Machine-learning estimates, not calculations

{"formula": "wurtzite GaN", "case": "one Zn atom in place of a host Ga atom directly beside an interstitial Cu atom", "xc": "ML-HSE06", "pair binding energy (Zn_Ga(-1) + Cu_i(+1) → Zn_Ga–Cu_i(0)) [eV]": 0.93}
{"formula": "β-Si3N4", "case": "single Re atom replacing Si adjacent to Ti substituting for Si", "xc": "ML-HSE06", "binding energy of the pair in charge state -3 [eV]": -0.31}
{"formula": "4H-SiC", "case": "Ba_C-V_Si complex", "xc": "ML-predicted HSE06", "defect-pair binding energy for Ba_C(+2) + v_Si(0) → Ba_C–v_Si(+2) [eV]": 5.51}
{"formula": "polar orthorhombic HfO2", "case": "Cu atom at an interstitial site next to interstitial Cu", "xc": "surrogate HSE06", "binding energy for Cu_i(-1) + Cu_i(-1) → Cu_i–Cu_i(-2) [eV]": 0.66}
{"formula": "rock-salt MgO", "case": "C_O substitutional defect with an interstitial Cl atom as its nearest neighbour", "xc": "ML-estimated HSE06", "energy gain upon C_O(-1) + Cl_i(-1) → C_O–Cl_i(-2) [eV]": 0.82}
{"formula": "diamond", "case": "Li atom occupying a C site next to Mg replacing a C atom", "xc": "estimated HSE06", "binding energy of the 0 complex [eV]": 8.09}
{"formula": "HfZrO4", "sg": "Pc", "case": "single Y atom replacing Zr and a single As atom replacing O side by side, an ordered alloy", "xc": "ML-HSE06", "charge-conserving binding energy for As_O(+3) + Y_Zr(-1) → As_O–Y_Zr(+2) [eV]": 0.71}
{"formula": "2H-AlN", "case": "V_Al vacancy paired with the Al vacancy", "xc": "estimated HSE06", "complex binding energy, v_Al(+1) + v_Al(+1) → v_Al–v_Al(+2) [eV]": 0.52}
{"formula": "α-Al2O3", "case": "nearest-neighbor pair of a Zn_Al substitution and oxygen replacing an aluminum atom", "xc": "estimated HSE06", "energy lowering upon pairing, O_Al(0) + Zn_Al(-1) → O_Al–Zn_Al(-1) [eV]": 0.43}
{"formula": "diamond-cubic Ge", "sg": "Fd-3m", "case": "interstitial Mn next to interstitial vanadium (V, which isn't a vacancy)", "xc": "surrogate hybrid DFT (HSE06)", "binding energy E_b (positive means attraction) for neutral defects [eV]": 1.12}
{"formula": "silicon", "case": "Be_i-Si_i pair", "xc": "surrogate HSE06", "charge-neutral pair binding energy [eV]": 2.11}
{"formula": "zinc-blende ZnS", "sg": "F-43m", "case": "Mn_Zn substitution next to molybdenum on the zinc site", "xc": "ML-predicted HSE06", "reaction energy gain for Mn_Zn(-1) + Mo_Zn(0) → Mn_Zn–Mo_Zn(-1) [eV]": 0.35}
{"formula": "bixbyite Y2O3", "case": "first-neighbour pair formed by one Zn atom in place of a host Y atom and the O vacancy", "xc": "ML-estimated HSE06", "binding energy for Zn_Y(-1) + v_O(-1) → Zn_Y–v_O(-2) [eV]": 1.1}
{"formula": "SiGe, ordered as zinc blende (the real alloy is random)", "case": "interstitial C next to interstitial F", "xc": "ML-HSE06", "charge-neutral pair binding energy [eV]": 1.39}
{"formula": "CuAu-I ordered InGaAs2", "sg": "P-4m2", "case": "Zr replacing a Ga atom beside Y in place of one In atom, an ordered alloy", "xc": "ML-predicted HSE06", "pair binding energy (Y_In(0) + Zr_Ga(+1) → Y_In–Zr_Ga(+1)) [eV]": 0}
{"formula": "beta-Ga2O3", "sg": "C2/m", "case": "nearest-neighbor pair of a Na atom at an interstitial site and a Mn interstitial", "xc": "estimated HSE06", "binding energy (Fermi level at the conduction band's bottom) [eV]": 0.14}
{"formula": "zinc-blende GaAs", "case": "C on As's site next to Ti on Ga's site", "xc": "ML-HSE06", "binding energy for all-neutral constituents [eV]": 1.05}
{"formula": "InGaZnO4", "sg": "P2/m", "case": "complex of Ca at a Ga site and Hf in place of one Ga atom, an ordered alloy", "xc": "ML-predicted HSE06", "fixed-charge binding energy (q = 0) [eV]": 0.5}
{"formula": "baddeleyite (ZrO2)", "case": "P in place of one Zr atom paired with a Fe_i interstitial", "xc": "estimated HSE06", "binding energy of the pair in charge state +1 [eV]": 1.1}
{"formula": "2H-WS2", "sg": "P63/mmc", "case": "nearest-neighbor pair of an extra, interstitial Na atom and a Li interstitial", "xc": "ML-HSE06", "fixed-charge binding energy for Li_i(+1) + Na_i(+1) + 2 e⁻ → Li_i–Na_i(0) [eV]": -0.41}
{"formula": "Si2N2O", "sg": "Cmc21", "case": "interstitial Mn next to interstitial Na", "xc": "estimated HSE06", "fixed-charge binding energy (q = 0) [eV]": 1.59}
{"formula": "wurtzite ZnO", "sg": "P63mc", "case": "Cu_Zn-F_i complex", "xc": "ML-predicted HSE06", "association energy for Cu_Zn(0) + F_i(-1) → Cu_Zn–F_i(-1) [eV]": 0.2}
{"formula": "bulk 2H-MoS2", "case": "N at a site normally held by S next to Fe occupying one Mo site", "xc": "ML-HSE06", "binding energy in the neutral charge state [eV]": 0.08}